Surrogate-model predictions for real and hypothetical materials (not simulated directly).

formula  functional  density [g/cm3]
amorphous Ge9Sb13Te49Se29  an ML model of a learned potential  5.26
melt-quenched amorphous Rb0.2Ge0.12As0.54Te0.14  an ML model of a learned potential  4.76
melt-quenched amorphous silicon aluminum strontium oxynitride (Al/(Si+Al+Sr) = 0.21, Sr/(Si+Al+Sr) = 0.17, N/(N+O) = 0.08)  an ML model of a learned potential  2.82
melt-quenched amorphous Si0.73Y0.2Sc0.07O1.87  an ML model of a learned potential  2.86